According to ML-r²SCAN with HSE06 band edges, tellurium incorporated on the oxygen sublattice in GdOF (R-3m) (remark: further charges may be stable) has a trap level E_t − E_v (0/-) of 4.57 eV.

At the ML-DFT (r2SCAN) level, In and Cu on each other's sites in InCu3 (I4/mmm) (charge: 0) shows an energy cost of swapping two nearby atoms of 0.54 eV.

At the ML-r²SCAN+rVV10 level, BaSnO3(110) covered by Ca3SnO(110) (remark: this method failed a lab check) shows an interface separation energy of 1.78 J m⁻².

At the ML-hybrid DFT (HSE06) level, Zn(IO4)2·2H2O (C2/m) shows a predicted band gap of 3.91 eV.